Properties predicted by machine learning for known or invented materials:

Pd₂AgGa (#123) by ML-r2SCAN => Drude plasma energy ħΩ_p 6.02 eV
Ba₃Fe₂SO₉ (#164) by ML-r2SCAN+U => me* 3.3 mₑ
junction between SiGe (56.25% Ge) and CdMgS (31.25% Cd), strained to Zn₀.₆₈₇₅Cd₀.₃₁₂₅Se (001) by ML-HSE06 with spin–orbit coupling (remark: this method failed a lab check) => conduction band offset (Cd₀.₃₁₂₅Mg₀.₆₈₇₅S relative to Si₀.₄₃₇₅Ge₀.₅₆₂₅) 0.31 eV
VIr₃ on top of 4H-SiC(0001) by ML-r2SCAN with HSE06 band edges (remark: this method failed a lab check) => n-type SBH 1.94 eV
In₂Ni₈Hg₂Ir₃Se₇ (#194) by ML-r2SCAN+rVV10 => ΔEf -0.23 eV per atom
MnFe₆Ge(100) slab (#225) by an ML model of the study of adsorption in HSE06 (starting from r2SCAN's structures) => ΔE_ads(OH) at the HSE06 level -0.88 eV
CaMg₄CN₂(0001) slab (#164) by ML-r2SCAN => ionisation energy 2.87 eV
Na₂CuCl₄ (#12) by ML-r2SCAN => hole effective mass 6.4 mₑ
Sn₂Hg₃ (#1) by ML-r2SCAN+rVV10 => shear modulus of elasticity 9.3 GPa
MgIn on top of GaN(0001) by ML-r2SCAN with HSE06 band edges (remark: this method failed a lab check) => n-type SBH 1.22 eV
CuNbO₃F (#2), at 300 K by ML-r2SCAN => lattice thermal conductivity κ_pure of isotopically pure material 7.0 W/mK
YTc₄Si₂ (#65) by ML-PBEsol => B0 189 GPa
Au with H in solid solution (550 K) by ML-r2SCAN => grain boundary segregation free energy -0.14 eV
As₀.₁₁Te₀.₇₁Se₀.₁₈ glass by ML-r2SCAN+rVV10 (remark: a learned potential made the glass) => mass density (ρ) 5.44 g/cm3
ML SnSe₂/Rh(100) interface by ML-r2SCAN+rVV10 => work of adhesion W_adh for rigid separation 5.18 J m⁻²
HfN on N-terminated diamond(001) by ML-r2SCAN with HSE06 band edges (remark: this method failed a lab check) => n-type SBH 3.58 eV